Values estimated by a neural network for known or invented materials (not simulated directly).

an ML model of a learned potential run on amorphous Sr–Ti–Sc–O (15.8 at.% Sr, 13.4 at.% Ti, 11.3 at.% Sc and 59.5 at.% O) finished: density = 4.16 g/cm³
an ML model of a learned potential run on amorphous Si90Mg10 oxide finished: density = 2.23 g/cm³
an ML model of a learned potential run on amorphous Ta–Y–Ti–O–N (17.8 at.% Ta, 15.4 at.% Y, 1 at.% Ti, 58.6 at.% O and 7.2 at.% N) finished: density = 6.09 g/cm³
an ML model of a learned potential run on amorphous Si–La–Al–O (24.6 at.% Si, 5.6 at.% La, 4.9 at.% Al and 64.9 at.% O) finished: density = 2.95 g/cm³
an ML model of a learned potential run on amorphous Si–La–Ta–O (18.8 at.% Si, 14.5 at.% La, 2.1 at.% Ta and 64.6 at.% O) finished: density = 4.47 g/cm³
an ML model of a learned potential run on amorphous Si–Ti–Mg–O–N (29.6 at.% Si, 4.9 at.% Ti, 3.4 at.% Mg, 41.6 at.% O and 20.5 at.% N) finished: density = 2.72 g/cm³
an ML model of a learned potential run on amorphous GeAsSeS (atomic ratio Ge:As:Se:S = 13:52:30:5) finished: density = 4.28 g/cm³
an ML model of a learned potential run on amorphous GaSbS (atomic ratio Ga:Sb:S = 25:15:60) finished: density = 3.66 g/cm³
an ML model of a learned potential run on amorphous SbTeSe (atomic ratio Sb:Te:Se = 12:8:80) finished: density = 4.63 g/cm³
an ML model of a learned potential run on amorphous Si66La20Sc14 oxynitride with 39% N finished: density = 3.76 g/cm³
an ML model of a learned potential run on amorphous Sc–Si–Ti–O (33.9 at.% Sc, 2.7 at.% Si, 2.3 at.% Ti and 61 at.% O) finished: density = 3.76 g/cm³
an ML model of a learned potential run on amorphous Si–Al–Sc–Y–O–N (22.4 at.% Si, 7 at.% Al, 5.8 at.% Sc, 3.5 at.% Y, 45.4 at.% O and 15.9 at.% N) finished: density = 3.06 g/cm³
an ML model of a learned potential run on amorphous TeSO (atomic ratio Te:S:O = 34:20:46) finished: density = 4.44 g/cm³
an ML model of a learned potential run on amorphous GeSiSbTeSe (atomic ratio Ge:Si:Sb:Te:Se = 23:7:6:14:50) finished: density = 4.36 g/cm³
an ML model of a learned potential run on amorphous Si61Se39 finished: density = 3.29 g/cm³
an ML model of a learned potential run on amorphous Ge–Al–O–N (30.5 at.% Ge, 7.2 at.% Al, 43.6 at.% O and 18.7 at.% N) finished: density = 3.69 g/cm³
an ML model of a learned potential run on amorphous Si51Ti33Mg16 oxynitride with 22% N finished: density = 3.08 g/cm³
an ML model of a learned potential run on amorphous GaGeSbSe (atomic ratio Ga:Ge:Sb:Se = 7:8:30:55) finished: density = 5.07 g/cm³
an ML model of a learned potential run on amorphous SbSe (atomic ratio Sb:Se = 28:72) finished: density = 5.04 g/cm³
an ML model of a learned potential run on amorphous Si56Sc36Ti8 oxynitride with 37% N finished: density = 3.15 g/cm³
an ML model of a learned potential run on amorphous Ga–La–Ti–Ta–O–N (34.4 at.% Ga, 4.3 at.% La, 2.6 at.% Ti, 1.7 at.% Ta, 35.9 at.% O and 21.1 at.% N) finished: density = 4.96 g/cm³
an ML model of a learned potential run on amorphous Al52As46Ti2 oxide finished: density = 3.30 g/cm³
an ML model of a learned potential run on amorphous Y–Si–Ta–O–N (22.3 at.% Y, 10 at.% Si, 6.1 at.% Ta, 47.4 at.% O and 14.2 at.% N) finished: density = 5.26 g/cm³
an ML model of a learned potential run on amorphous GeS (atomic ratio Ge:S = 49:51) finished: density = 3.58 g/cm³
an ML model of a learned potential run on amorphous Si–La–Y–O (21.7 at.% Si, 7.8 at.% La, 6.1 at.% Y and 64.3 at.% O) finished: density = 3.75 g/cm³
an ML model of a learned potential run on amorphous Si–Al–Sc–O–N (26.2 at.% Si, 8.5 at.% Al, 3.8 at.% Sc, 43.1 at.% O and 18.5 at.% N) finished: density = 2.74 g/cm³
an ML model of a learned potential run on amorphous GeSiSe (atomic ratio Ge:Si:Se = 41:15:44) finished: density = 4.18 g/cm³
an ML model of a learned potential run on amorphous Sc–Y–Mg–O–N (20.4 at.% Sc, 16.2 at.% Y, 5 at.% Mg, 55.5 at.% O and 2.9 at.% N) finished: density = 4.27 g/cm³
an ML model of a learned potential run on amorphous GeAsSbSe (atomic ratio Ge:As:Sb:Se = 12:9:16:63) finished: density = 4.51 g/cm³
an ML model of a learned potential run on amorphous Si87Sr13 oxide finished: density = 2.50 g/cm³
an ML model of a learned potential run on amorphous Ge35Ga65 finished: density = 4.81 g/cm³
an ML model of a learned potential run on amorphous Si–Y–Al–O–N (19.9 at.% Si, 14.2 at.% Y, 6.5 at.% Al, 36.9 at.% O and 22.6 at.% N) finished: density = 3.78 g/cm³